Estimated by a model fitted to DFT

[estimated DFT-HSE06] monoclinic ordered Hf0.5Zr0.5O2 (#7), Ga-on-Hf substitution complexed with an Ag-on-Zr substitution, an ordered alloy (remark: shallow levels aren't counted): trap level Et − Ev (-1/-2) = 1.21 eV
[surrogate DFT-HSE06] GaN (gallium nitride), Sb-on-Ga substitution complexed with a P-on-N substitution: binding energy of the complex for (P_N–Sb_Ga)[+2] from P_N[0] + Sb_Ga[+2] (positive means attraction) = 0.03 eV
[ML-predicted DFT-HSE06] α-quartz SiO2, Ga-on-Si substitution complexed with a Cd-on-Si substitution: binding energy of the complex for neutral defects (positive means attraction) = 1.29 eV
[estimated DFT-r2SCAN] hexagonal SiC (#186), migration of the La_Si–Va_Si pair, 4H, q = -1: migration barrier = 4.27 eV
[estimated DFT-HSE06] monoclinic HfO2, Ti-on-Hf substitution complexed with a Be-on-Hf substitution (remark: shallow levels aren't counted): trap level Et − Ev (-2/-3) = 4.26 eV
[estimated DFT-HSE06] β-Ga2O3 (C2/m), F on O's site next to interstitial Na: binding energy of the complex for neutral defects (positive means attraction) = -0.34 eV
[surrogate DFT-r2SCAN] monoclinic Al2O3 (aluminum oxide) (#12), Fe hopping between interstitial positions, θ-phase, q = +2: migration barrier = 0.61 eV
[estimated DFT-r2SCAN] Si, migration of the Cr_Si–Va_Si pair, q = 0: migration barrier = 1.53 eV
[ML-predicted DFT-HSE06] zinc-blende Si0.5Ge0.5, interstitial Fe complexed with interstitial F, an ordered alloy: binding energy of the complex for (F_i–Fe_i)[+2] from F_i[+1] + Fe_i[+1] (positive means attraction) = -0.01 eV
[ML-predicted DFT-HSE06] CdTe (cadmium telluride), Si hopping between interstitial positions, q = 0: migration barrier = 0.6 eV
[ML-DFT-r2SCAN] trigonal La2O3 (lanthanum oxide) (#164), migration of the As_O–Va_O pair, hexagonal, q = +1: migration barrier = 2.05 eV
[estimated DFT-HSE06] wurtzite ZnO (P63mc), Sr on Zn's site next to interstitial Li: binding energy of the complex for (Sr_Zn–Li_i)[+1] from Sr_Zn[0] + Li_i[+1] (positive means attraction) = 0.09 eV
[ML-estimated DFT-HSE06] baddeleyite (ZrO2), native O interstitial complexed with a S-on-O substitution (remark: shallow levels aren't counted): trap level Et − Ev (0/-2) = 3.01 eV
[ML-estimated DFT-HSE06] GaAs (gallium arsenide), interstitial Li complexed with interstitial H (remark: shallow levels aren't counted): trap depth Ec − Et (+2/0) = 0.96 eV
[estimated DFT-HSE06] cubic diamond (C), substitutional Sn dopant complexed with a substitutional Sb dopant: binding energy of the complex for (Sb_C–Sn_C)[-1] from Sb_C[+1] + Sn_C[0] + 2 e⁻ (positive means attraction) = -3.05 eV
[ML-predicted DFT-HSE06] h-BN (P63/mmc), O on N's site next to Sn on B's site: binding energy of the complex for (O_N–Sn_B)[+2] from O_N[+1] + Sn_B[+1] (positive means attraction) = -0.9 eV
[ML-DFT-r2SCAN] trigonal GeO2 (#152), W hopping between interstitial positions, α-quartz, q = +6: migration barrier = 1.68 eV
[ML-predicted DFT-HSE06] cassiterite (SnO2), Mg-on-Sn substitution complexed with a Ca-on-Sn substitution: binding energy of the complex for neutral defects (positive means attraction) = 1.79 eV
[surrogate DFT-HSE06] wurtzite BeO, Si-on-Be substitution complexed with a Cl-on-O substitution: binding energy of the complex for (Cl_O–Si_Be)[-1] from Cl_O[-1] + Si_Be[0] (positive means attraction) = 3.07 eV
[ML-predicted DFT-r2SCAN] GaP (gallium phosphide), Ni hopping between interstitial positions, q = +2: migration barrier = 0.95 eV
[surrogate DFT-HSE06] 2H-WS2, vacant W site complexed with a Re-on-W substitution (remark: shallow levels aren't counted): trap depth Ec − Et (-2/-3) = 0.01 eV
[ML-predicted DFT-HSE06] cubic Y2O3, Ta-on-Y substitution complexed with a Ge-on-Y substitution: binding energy of the complex for (Ge_Y–Ta_Y)[-2] from Ge_Y[-2] + Ta_Y[0] (positive means attraction) = 1.06 eV